Estimates, from a fitted model

# ML-estimated modulus of rigidity [GPa]; ML-estimated Debye temperature Θ_D [K]; ML-estimated volume per atom [Å³]; ML-estimated formation energy [eV/at.]
InV: 62, 332, 17.72, -0.04
Ta0.94P0.06N0.99: 174, 456, 11.06, -1.18
MgSnO3: 87, 565, 11.13, -2.44
NaNb0.92Ta0.08N2: 96, 533, 11.85, -0.98
Ti6NiPdC4: 94, 534, 12.02, -0.79
Hf0.95Ti0.05Si0.94: 101, 415, 16.95, -0.87
InNi2SbRu2: 58, 273, 15.51, -0.12
CGaV2: 116, 592, 11.96, -0.49